A fitted model's guesses for materials that may not exist (not first-principles results).

ML-r2SCAN+rVV10 run on GaSiTe bilayer (remark: this method failed a lab check) finished: energy per unit area required to separate the layers = 0.255 J/m^2
ML-r2SCAN+rVV10 run on TaNi₂Se₃ bilayer (remark: this method failed a lab check) finished: energy per unit area required to separate the layers = 0.343 J/m^2
ML-r2SCAN+rVV10 run on Ca(OH)₂(H₂O) bilayer (remark: this method failed a lab check) finished: energy per unit area required to separate the layers = 0.580 J/m^2
ML-r2SCAN+rVV10 run on bilayer PbBi2S4 (remark: this method failed a lab check) finished: energy per unit area required to separate the layers = 0.280 J/m^2
ML-r2SCAN+rVV10 run on VTe₃ bilayer (remark: this method failed a lab check) finished: energy per unit area required to separate the layers = 0.378 J/m^2
ML-r2SCAN+rVV10 run on bilayer ZrTeS (remark: this method failed a lab check) finished: energy per unit area required to separate the layers = 0.283 J/m^2
ML-r2SCAN+rVV10 run on Ta₃SeI₇ bilayer (remark: this method failed a lab check) finished: energy per unit area required to separate the layers = 0.264 J/m^2
ML-r2SCAN+rVV10 run on Ca₅P₂Te₄ bilayer (remark: this method failed a lab check) finished: energy per unit area required to separate the layers = 0.308 J/m^2
ML-r2SCAN+rVV10 run on MgBr₂ bilayer (remark: this method failed a lab check) finished: energy per unit area required to separate the layers = 0.175 J/m^2
ML-r2SCAN+rVV10 run on Mn(OH)₂ bilayer (remark: this method failed a lab check) finished: energy per unit area required to separate the layers = 0.568 J/m^2
ML-r2SCAN+rVV10 run on Bi₂Se₃ bilayer (remark: this method failed a lab check) finished: energy per unit area required to separate the layers = 0.287 J/m^2
ML-r2SCAN+rVV10 run on SbTe₄I bilayer (remark: this method failed a lab check) finished: energy per unit area required to separate the layers = 0.292 J/m^2
ML-r2SCAN+rVV10 run on bilayer Lu2S2Se (remark: this method failed a lab check) finished: energy per unit area required to separate the layers = 0.303 J/m^2
ML-r2SCAN+rVV10 run on bilayer BaSbSe2F (remark: this method failed a lab check) finished: energy per unit area required to separate the layers = 0.332 J/m^2
ML-r2SCAN+rVV10 run on bilayer AcCl(OH)2 (group 62) (remark: this method failed a lab check) finished: energy per unit area required to separate the layers = 0.653 J/m^2
ML-r2SCAN+rVV10 run on bilayer V2Te2O7F2 (remark: this method failed a lab check) finished: energy per unit area required to separate the layers = 0.795 J/m^2
ML-r2SCAN+rVV10 run on bilayer InGeSe3 (remark: this method failed a lab check) finished: energy per unit area required to separate the layers = 0.256 J/m^2
ML-r2SCAN+rVV10 run on InAlS₃ bilayer (remark: this method failed a lab check) finished: energy per unit area required to separate the layers = 0.263 J/m^2
ML-r2SCAN+rVV10 run on Nb₃SiS₆ bilayer (remark: this method failed a lab check) finished: energy per unit area required to separate the layers = 0.365 J/m^2
ML-r2SCAN+rVV10 run on Ta₂Te₃ bilayer (remark: this method failed a lab check) finished: energy per unit area required to separate the layers = 0.352 J/m^2
ML-r2SCAN+rVV10 run on bilayer ZrTe2Br2 (remark: this method failed a lab check) finished: energy per unit area required to separate the layers = 0.234 J/m^2
ML-r2SCAN+rVV10 run on VAgAs₂S₆ bilayer (remark: this method failed a lab check) finished: energy per unit area required to separate the layers = 0.288 J/m^2
ML-r2SCAN+rVV10 run on bilayer ThTe2 (remark: this method failed a lab check) finished: energy per unit area required to separate the layers = 0.255 J/m^2
ML-r2SCAN+rVV10 run on two-layer BiI(OH)₂ (bulk space group 62) (remark: this method failed a lab check) finished: energy per unit area required to separate the layers = 0.499 J/m^2
ML-r2SCAN+rVV10 run on Bi₂Te₂S bilayer (remark: this method failed a lab check) finished: energy per unit area required to separate the layers = 0.289 J/m^2
ML-r2SCAN+rVV10 run on CuSe₂Cl bilayer (remark: this method failed a lab check) finished: energy per unit area required to separate the layers = 0.284 J/m^2
ML-r2SCAN+rVV10 run on bilayer WS2 (group 160) (remark: this method failed a lab check) finished: energy per unit area required to separate the layers = 0.344 J/m^2
ML-r2SCAN+rVV10 run on bilayer CdInCl4 (remark: this method failed a lab check) finished: energy per unit area required to separate the layers = 0.202 J/m^2
ML-r2SCAN+rVV10 run on TaS₄I bilayer (remark: this method failed a lab check) finished: energy per unit area required to separate the layers = 0.254 J/m^2
ML-r2SCAN+rVV10 run on MgCl₂ bilayer (remark: this method failed a lab check) finished: energy per unit area required to separate the layers = 0.168 J/m^2
ML-r2SCAN+rVV10 run on WAg₂O₄ bilayer (remark: this method failed a lab check) finished: energy per unit area required to separate the layers = 0.425 J/m^2
ML-r2SCAN+rVV10 run on ZrTe bilayer (remark: this method failed a lab check) finished: energy per unit area required to separate the layers = 0.493 J/m^2